{"formula": "MoY/HfO2", "xc": "ML-r2SCAN", "remark": "a learned potential made the glass", "ideal work of separation with unrelaxed surfaces [J m-2]": 3.38}
{"formula": "LaAlO3", "sg": "Ccc2", "case": "(100) surface", "xc": "ML-r2SCAN", "ionization potential [eV]": 5.49}
{"formula": "amorphous Te70Se21Si9", "xc": "ML-r²SCAN with HSE06's shift", "remark": "a learned potential made the glass; this method failed a lab check", "predicted optical band gap (Tauc) [eV]": 0.68}
{"formula": "KGaO2 (potassium metagallate)", "sg": "No. 166", "case": "(0001) surface plane", "xc": "ML-r²SCAN+rVV10", "ionization potential [eV]": 1.74}
{"formula": "Fe3RhTa2", "sg": "No. 194", "xc": "ML-r2SCAN", "ħω_p [eV]": 2.21}
{"formula": "CdTe", "sg": "P63mc", "case": "La on Cd's site, in the growth that favours it most", "xc": "ML-r²SCAN+rVV10 with HSE06 band edges", "remark": "further charges may be stable", "formation energy with the Fermi level at midgap [eV]": 1.04}
{"formula": "SnZn2Zr2", "sg": "No. 127", "xc": "ML-r2SCAN", "predicted electronic band gap [eV]": 0.00}
{"formula": "Sr3P4(110)/InSb(110) stack", "xc": "ML-r²SCAN+rVV10", "remark": "this method failed a lab check", "work of interfacial separation [J m-2]": 0.73}
{"formula": "PdHg(101) deposited on CdP2(100)", "xc": "ML-r²SCAN+rVV10 with HSE06 band edges", "remark": "this method failed a lab check", "barrier height Φ_Bn [eV]": 1.17}
{"formula": "Ca4N4Si", "sg": "No. 14", "case": "Fe(Si), at the chemical potential limit most favorable to the defect", "xc": "ML-r²SCAN with HSE06 band edges", "remark": "further charges may be stable", "formation energy with the Fermi level at midgap [eV]": 0.83}
{"formula": "O3Sc4(100) surface", "sg": "No. 2", "xc": "ML-r²SCAN+rVV10", "E_vac − E_F [eV]": 2.90}
{"formula": "Ca3MoN4", "sg": "No. 31", "xc": "ML-DD-RSH-CAM with spin-orbit coupling", "predicted electronic band gap [eV]": 4.33}
{"formula": "Sn0.125Si0.875–ZnTe0.625S0.375 heterointerface, pseudomorphic on Si0.93Ge0.07(110)", "xc": "ML-HSE06 + spin-orbit coupling", "remark": "this method failed a lab check", "CBO (ZnS0.375Te0.625 relative to Si0.875Sn0.125) [eV]": 0.51}
{"formula": "MgMnP(201) surface", "sg": "No. 62", "xc": "ML-r2SCAN", "E_vac − E_F [eV]": 3.61}
{"formula": "CF2GdY", "sg": "No. 2", "xc": "ML-r2SCAN", "CBM effective mass [mₑ]": 0.69}
{"formula": "Ag2PuSe4Ti", "sg": "No. 10", "xc": "ML-HSE06", "predicted electronic band gap [eV]": 0.10}